Machine-learning estimates, not calculations

Task: estimate the estimated HSE06 result for one Sn atom in place of a host C atom directly beside a single Ti atom replacing Si in 4H-SiC.
Answer: energy gain upon Sn_C(0) + Ti_Si(0) → Sn_C–Ti_Si(0) 0.57 eV

Q: What does estimated HSE06 give for substitutional Cl on the O sublattice beside Ba substituting for Zr in monoclinic ZrO2?
A: The binding energy when E_F lies at the conduction band's bottom is 0.78 eV.

Q: What does estimated HSE06 give for the nearest-neighbour pair of Mg at a site normally held by Hf and a single Si atom replacing O in Hf0.5Zr0.5O2 in hafnia's polar orthorhombic form, with Hf and Zr in alternate (001) planes?
A: The charge-conserving binding energy for Mg_Hf(-2) + Si_O(+4) → Mg_Hf–Si_O(+2) is 3.03 eV.

Q: What does ML-estimated HSE06 give for B on Hf's site next to In on Hf's site in monoclinic HfO2?
A: The energy gain upon B_Hf(+1) + In_Hf(-1) → B_Hf–In_Hf(0) is 1.26 eV.

Task: estimate the ML-HSE06 result for carbon in place of one nitrogen atom paired with interstitial aluminum in wurtzite AlN.
Answer: binding energy (attraction positive) for C_N(-1) + Al_i(+3) → C_N–Al_i(+2) 2.93 eV

Q: What does estimated HSE06 give for aluminum substituting for titanium next to indium in place of one titanium atom in rutile TiO2 (P42/mnm)?
A: The energy released by the reaction Al_Ti(-1) + In_Ti(-1) → Al_Ti–In_Ti(-2) is -0.04 eV.

Q: What does estimated HSE06 give for Te on Si's site next to interstitial Co in diamond cubic Si?
A: The energy lowering upon pairing, Te_Si(+2) + Co_i(+1) → Te_Si–Co_i(+3) is -0.83 eV.

Q: What does surrogate HSE06 give for a nearest-neighbor pair of an extra, interstitial Na atom and Zn substituting for Si in beta-Si3N4?
A: The binding energy (positive if they attract) (Fermi level at the valence band's top) is 0.46 eV.

Q: What does surrogate HSE06 give for substitutional Hf on the Ga site adjacent to the Ga_i defect in wurtzite GaN?
A: The energy released by the reaction Hf_Ga(+1) + Ga_i(+1) → Hf_Ga–Ga_i(+2) is -0.09 eV.

Q: What does ML-estimated HSE06 give for an empty S lattice site in the first coordination shell of the Ni_Mo substitutional defect in bulk 2H-MoS2?
A: The pair binding energy at total charge -1 is 0.9 eV.

Q: What does ML-HSE06 give for the Ta_In-Cr_i complex in zinc-blende InP (F-43m)?
A: The binding energy (positive if they attract) (between neutral defects) is 0.62 eV.

Q: What does surrogate HSE06 give for an interstitial Na atom and K at an interstitial site on neighbouring sites in wurtzite ZnO?
A: The fixed-charge binding energy (q = +2) is -0.36 eV.

Task: estimate the ML-estimated HSE06 result for carbon in place of one aluminum atom next to a Ni_i interstitial in alpha-Al2O3.
Answer: complex binding energy, C_Al(+1) + Ni_i(+1) → C_Al–Ni_i(+2) 1.11 eV

Q: What does ML-estimated HSE06 give for the nearest-neighbour configuration of a single Mg atom replacing Ge and interstitial Co in quartz-type GeO2?
A: The binding energy (positive if they attract) (between neutral defects) is 5.92 eV.

Task: estimate the surrogate HSE06 result for the nearest-neighbour configuration of Ga on the Si sublattice and the Ca-on-Zr substitution in ZrSiO4 (I41/amd).
Answer: binding energy (positive if they attract) (between neutral defects) 0.49 eV

Q: What does ML-predicted HSE06 give for substitutional Nb on the B site paired with a single O interstitial at nearest-neighbour distance in c-BN?
A: The complex binding energy, Nb_B(+2) + O_i(0) → Nb_B–O_i(+2) is 0.96 eV.